Compound; Space group; Theory; Result
Ba2TiSi2O8(100) [P4bm] covered by Li2Te(110) [Fm-3m]; -; ML-r²SCAN+rVV10; interface dipole 1.21 eV
Na2BaCoV2O8; #14; ML-r²SCAN+U shifted to the HSE06 gap; refractive index n (λ → ∞) 1.98